Formula  Symmetry  Theory  Static dielectric constant ε$_{0}$
Na$_{2}$SnSe$_{3}$  No. 9  ML-r2SCAN and r2SCAN+rVV10  8.2
Ba$_{8}$Sr$_{2}$Mg$_{2}$Ga$_{2}$OsTa$_{2}$W$_{3}$O$_{30}$  No. 71  ML-r2SCAN+U  32.6
FrV(PO$_{4}$)$_{2}$  No. 12  ML-r2SCAN meta-GGA  11.3
Gd$_{2}$Hg$_{3}$I$_{3}$Cl$_{5}$  No. 12  ML-r2SCAN and r2SCAN+rVV10  9.0
TiSbNSe$_{2}$  No. 12  ML-HSE06+D3  55.2
MgCd$_{2}$As$_{2}$  No. 164  ML-r2SCANh  35.8
VSeF$_{3}$  No. 14  ML-r2SCAN+U and HSE06  7.6
FeTiB$_{2}$O$_{6}$  No. 15  ML-r2SCAN+U and HSE06  13.1